Estimates for ideal, clean interfaces

Fe3Si(111)/K2PtCl4(100) stack by ML-estimated r2SCAN+rVV10 (remark: this method failed a lab check: work of separation) => work of separation (WoS) 0.76 J/m2
CoSi2(110)/ZrW2(111) stack by ML-estimated r2SCAN+rVV10 => work of separation (WoS) 4.59 J/m2
Ni2Si(100)/Ni2B(211) stack by ML-estimated r2SCAN+rVV10 => work of separation (WoS) 4.56 J/m2
FeAl6(100)/Mg2Si(110) stack by ML-estimated r2SCAN+rVV10 (remark: this method failed a lab check: work of separation) => work of separation (WoS) 1.54 J/m2
Fm-3m CdO(100) on P213 RuSi(100) by ML-estimated r2SCAN+rVV10 => work of separation (WoS) 2.16 J/m2
Pm-3m NdB6(111) on P-6m2 NbN(10-10) by ML-estimated r2SCAN+rVV10 => work of separation (WoS) 1.79 J/m2
Fm-3m Co2MnSi(111) on P63mc CdBr2(0001) by ML-estimated r2SCAN+rVV10 (remark: this method failed a lab check: work of separation) => work of separation (WoS) 0.6 J/m2
Nb4N5(001)/PbSe(100) stack by ML-estimated r2SCAN+rVV10 (remark: this method failed a lab check: work of separation) => work of separation (WoS) 0.9 J/m2
YN(100)/SrCl2(111) stack by ML-estimated r2SCAN+rVV10 => work of separation (WoS) 0.23 J/m2
PbTi3O7(100)/SrO(100) stack by ML-estimated r2SCAN+rVV10 => work of separation (WoS) 1.18 J/m2
Al(111) on Si-terminated Mo3Si(110) by ML-estimated r2SCAN+rVV10 (remark: this method has passed no lab check, and failed one on pairs that react) => interfacial cleavage energy 2.55 J/m2
Ag(111)/Nb3Si(100) stack by ML-estimated r2SCAN+rVV10 => work of separation (WoS) 2.43 J/m2
P-3m1 ThCu2P2(10-11) on Pnma LaBO3(100) by ML-estimated r2SCAN+rVV10 => work of separation (WoS) 0.89 J/m2
ZrSiSe(001)/GdAlO3(001) stack by ML-estimated r2SCAN+rVV10 (remark: this method failed a lab check: work of separation) => work of separation (WoS) 0.48 J/m2
RuO2(100)/TiGa3(112) stack by ML-estimated r2SCAN+rVV10 => work of separation (WoS) 3 J/m2
CuAl2(110)/VIr3(111) stack by ML-estimated r2SCAN+rVV10 => work of separation (WoS) 4.66 J/m2
CoSi(110)/Al(100) stack by ML-estimated r2SCAN+rVV10 => work of separation (WoS) 2.4 J/m2
Co2AlSi2(11-20)/PdS(110) stack by ML-estimated r2SCAN+rVV10 (remark: this method failed a lab check: work of separation) => work of separation (WoS) 1.65 J/m2
P63/mmc Ti3AlC2(0001) on I41/amd NbBO4(100) by ML-estimated r2SCAN+rVV10 (remark: this method failed a lab check: work of separation) => work of separation (WoS) 3.62 J/m2
hexagonal La(0001)/FeNi(101) stack by ML-estimated r2SCAN+rVV10 => work of separation (WoS) 2.89 J/m2
PbTe(100)/rhombohedral MoS2(0001) stack by ML-estimated r2SCAN+rVV10 => work of separation (WoS) 0.35 J/m2
Si(110)/CuBSe2(101) stack by ML-estimated r2SCAN+rVV10 => work of separation (WoS) 1.78 J/m2
Ir(001) on 4H-type SiC(11−20) by ML-estimated r2SCAN+rVV10 (remark: this method failed its lab check) => interfacial cleavage energy 4.17 J/m2
PrCd(111)/W5Si3(101) stack by ML-estimated r2SCAN+rVV10 => work of separation (WoS) 3.19 J/m2